Estimates, from a fitted model

For each compound: ML-estimated work function [electron volts]; ML-estimated formation energy [eV/at.]; ML-estimated heat conductivity [W/(m K)]; ML-estimated compression modulus [GPa]
CH5N2AlBr3 5.0 -0.66 1.2 10.5
NbCrS₄ 5.4 -1.0 5.1 49.5
P₀.₉₉₅₈O₀.₀₀₄₂ 4.2 -0.03 24 25.0
TaLa₂ 3.0 0.09 7.8 45.9
W0.83N0.17 4.6 -0.07 22 348
BaAgSF 4.6 -2.2 1.3 56
CoGe₂ 4.8 -0.14 33 143
cubic Cs₂HfBr₆ (Fm-3m, cubic) 4.5 -2.0 0.54 12.6
YF₆ 7.0 -2.4 1.8 15.9
TlSi 4.0 0.19 17 43.0
La₁.₃₃Sr₁.₆₇Mn₂O₇ 4.0 -2.9 6.9 137
La2BeSe4 4.4 -1.9 1.3 62
SbTeS2F6 (P212121) 5.6 -1.7 0.9 14.6
Rb₂Hg₆S₇ 4.8 -0.52 0.58 36.7
InO 4.6 -1.6 21 93
SrHgSO 4.6 -1.7 1.6 48.1
N₀.₈₅Zn₁.₁₅O 4.9 -0.9 4.6 72
Ta₂SiTe₄ 4.4 -0.47 1.7 49.0
CoTeF₇ 6.5 -2.1 1.5 17.7
Cd₈Ca(BN₂)₆ 4.5 -0.41 3.7 111
Ca₈Co₃C₃S₅N₇ 3.5 -1.2 3.3 65
As2Ga4InP2Sb 4.8 -0.38 4.7 73